Surrogate-model predictions for possibly hypothetical materials (not calculations).

| Crystal | Symmetry | Theory | Rigidity modulus [GPa] |
|---|---|---|---|
| YCoMnSi₂ | #119 | ML-r2SCAN | 87 |